Crystal  Symmetry  Theory  Percentage of solar radiation absorbed by an opaque slab [%]
Ca₂Ir₃In  R3̄m  ML-r²SCAN  34.6
AgLa₃Rh  Pm3̄m  ML-r²SCAN  39.7
Ti3RhTe  Cmcm  ML-r²SCAN  43.2
GeTeSe₃  P6₃mc  ML-r²SCAN+rVV10  42.2
HfTiVPt  P4mm  ML-r²SCAN  40.3
Hf2Zr3ScNi6  P4mm  ML-r²SCAN  41.7
Ca₂Mo₆Si₃  P6₃/mmc  ML-r²SCAN  42.8
ScAl₂Fe₂Cu₅  F4̄3m  ML-r²SCAN  38.7